Estimates for ideal, clean interfaces

| Compound | Method | Remark | Ideal work of separation [J m⁻²] |
|---|---|---|---|
| R-3m TlSbTe2(0001) on Pnma MgB4(100) | surrogate r2SCAN+rVV10 | - | 0.5 |
| Pd(100)/FeAl3Si2(001) interface | surrogate r2SCAN+rVV10 | - | 4.9 |
| Ag(111)/NiAl(110) interface | surrogate r2SCAN+rVV10 | - | 2.4 |
| Cmc21 BaMgF4(010) on F-43m VFeSb(110) | surrogate r2SCAN+rVV10 | - | 0.7 |
| cubic ZnS(100)/Sr4As2O(001) interface | surrogate r2SCAN+rVV10 | - | 1.1 |
| BaNb7O9(001)/SrSi6N8(100) interface | surrogate r2SCAN+rVV10 | this method failed a lab check: work of separation | 1.1 |
| NdGa2(0001)/Cu3Au(110) interface | surrogate r2SCAN+rVV10 | - | 2.9 |
| PtAl(100)/Re(0001) interface | surrogate r2SCAN+rVV10 | - | 3.8 |